Estimates for ideal, clean interfaces

formula  method  remark  work of separation [J/m²]
cubic Rb2Se(110) with an orthorhombic PbZrO3(100) overlayer  estimated r²SCAN+rVV10  -  0.8
spinel Mg2GeO4(111) with a tetragonal TaO2(101) overlayer  estimated r²SCAN+rVV10  this method failed a lab check: work of separation  3.06
tetragonal WSi2(101) with a hexagonal LaZn5(10-10) overlayer  estimated r²SCAN+rVV10  -  3.14
tetragonal WB(001) with a rhombohedral Ti5Al2C3(0001) overlayer  estimated r²SCAN+rVV10  -  5.3
fcc Ag(110) with a rhombohedral MoB2(10-14) overlayer  estimated r²SCAN+rVV10  -  2.29
orthorhombic TiGe2(010) with a D0a TaNi3(010) overlayer  estimated r²SCAN+rVV10  -  3.87
P42/mnm GeO2(110) on I4/mmm BaO2(001)  estimated r²SCAN+rVV10  -  0.65
tetragonal ZnGeAs2(110) with a cubic YPt3(110) overlayer  estimated r²SCAN+rVV10  this method failed a lab check: work of separation  3.14